Calculated results with some random noise added

approximate HSE06 run on Si2N2O (space group Cmc21), nearest-neighbor pair of a missing Si atom and an O_N substitution (remark: O_N–v_Si can rearrange into a lower defect; v_Si(-3) may not be converged; v_Si can rearrange into a lower defect) finished: fixed-charge binding energy (q = -2) = 4.51 eV
approximate HSE06 run on bulk 2H-MoS2, Ta_Mo-V_S complex finished: binding energy associated with Ta_Mo(-1) + v_S(0) → Ta_Mo–v_S(-1) = 0.58 eV